Surrogate-model predictions

crystal	functional	work of interfacial separation [J/m²]
orthorhombic PbZrO3 (001) on tetragonal ZnGa2Te4 (100)	ML-r2SCAN+rVV10	0.4